# Machine-learning estimates for materials that may not exist

Sr2CaSe3 (space group #164) by ML-HSE → predicted energy band gap 2.99 eV
ThCo2Ir2Rh (space group #38), (100)-oriented surface by ML-RPBE → adsorption energy of atomic hydrogen at the GGA-RPBE level -0.64 eV
Ag2AlF6 (space group P21/c) by ML-r²SCAN → predicted energy band gap 0.06 eV
CuGa5Te8 (space group #82), temperature: 300 K by ML-r²SCAN → κ_lat without phonon-isotope scattering 5.1 W/mK
single-layer SnSe in contact with NbS2 by ML-r2SCAN+rVV10 → ideal work of separation (unrelaxed) 0.49 J/m^2
Al3Ga (space group #225) by ML-r²SCAN → formation energy per atom 0.12 eV atom⁻¹
amorphous Ta0.7La0.3O2.2 on single-layer MoSe2 by ML-r2SCAN with hybrid band edges (remark: a learned potential made the glass; this method failed a lab check) → ΔEc (insulator relative to the semiconductor) 1.51 eV
Hf8TaSe18 (space group #166) by ML-r2SCAN+rVV10 → B0 33.7 GPa